Neural-network predictions for known or invented materials:

When Rb3Cd2F9 in P-3m1, no. 164 is calculated with ML-r2SCAN meta-GGA, the interband ε2 at 1 eV is 3.2.

When RbAl2TlCu6 in Immm, no. 71 is calculated with ML-r2SCAN meta-GGA, the reflectivity (633 nm) is 69 %.

We ran ML-r2SCAN meta-GGA on YAgS2 in P212121, no. 19 and found that its IR intensity summed over all modes is 1938 km/mol.

We ran ML-r2SCAN meta-GGA on Sr2Zn5BiSb5 in Pmc21, no. 26 and found that its density is 6.2 g/cc.

We ran ML-r2SCAN meta-GGA on Ba2CdPoO6 in Fm-3m, no. 225 and found that its density of states effective mass of holes is 6 m_0.

We ran ML-r2SCAN meta-GGA on C20H20Br4O8 in P-1 (at 300 K) and found that its wave-like tunneling share of κL in percent is 15.

We ran ML-r2SCAN meta-GGA on BaSi in I41/acd and found that its stiffness matrix element C44 is 19 GPa.

We ran ML-r2SCAN meta-GGA on Ni2Be5 in P6/mmm, no. 191 and found that its average phonon frequency is 423 cm⁻¹.

When BaRh3Cd5 in Cmcm, no. 63 is calculated with ML-r2SCAN meta-GGA, the stiffness matrix element C13 is 62 GPa.

We ran ML-r2SCAN meta-GGA on Be2P4SeS11 in P-1 and found that its longitudinal speed of sound is 3.8 km s⁻¹.

When Ba6Bi2TeN in Fm-3m, no. 225 is calculated with ML-r2SCAN meta-GGA, the real dielectric function ε1(633 nm) is 11.

When Nb4Sn2WN in P-3m1, no. 164 is calculated with ML-r2SCAN meta-GGA, the ρλ product along the best axis is 11 ×10⁻¹⁶ Ω m².

We ran ML-HSE06 hybrid DFT on BeAl2SiO6 in P-1, no. 2 and found that its n is 1.7.

When Rb2CaO2 in I-42d, no. 122 is calculated with ML-r2SCAN meta-GGA, the strongest IR peak position is 368 cm⁻¹.

We ran ML-r2SCAN meta-GGA on SrPd6Sn2 in P4/mmm, no. 123 and found that its reflectivity (633 nm) is 61 %.

We ran ML-r2SCAN meta-GGA on Ti2CAs in P4/nmm, no. 129 and found that its density of states at the Fermi level is 0.52 per eV per atom.

We ran ML-r²SCAN+rVV10 shifted to the HSE06 gap on NH4Lu(C2O4)2 in P21/c and found that its photon energy at which the direct absorption coefficient reaches 1 μm⁻¹ is 5.1 eV.

When Ba3MgIn2 in P4/mmm, no. 123 is calculated with ML-r2SCAN meta-GGA, the ρλ product along the best axis is 19 ×10⁻¹⁶ Ω m².

When La3AlTiS7 in P63 (at 300 K) is calculated with ML-r2SCAN meta-GGA, the % of heat-carrying phonon scattering from 4ph processes is 4.2.

When Zn2Ga6CuRh7 in R-3m, no. 166 is calculated with ML-r2SCAN meta-GGA, the fractional change in magnetic moment per fractional change in volume is 2.6.

When Na2ZrSe3 in C2/m is calculated with ML-r2SCAN meta-GGA, the average longitudinal optical (LO) phonon energy is 28 meV.

When the point defect Vac(Ga)⁰ in gallium orthoniobate (GaNbO4) in C2/m, no. 12 (Ga-rich conditions) is calculated with ML-r2SCAN meta-GGA, the change in total magnetization is 1.0 μ_B.

When Im-3m K(110) on R-3m Th3N4(0001) is calculated with ML-r²SCAN+rVV10 with HSE06 band edges (remark: this method failed a lab check), the Schottky barrier to the valence band is 2.1 eV.

When SrTi2Zn3Au4 in R-3m, no. 166 is calculated with ML-r2SCAN meta-GGA, the reflectivity (650 nm) is 55 %.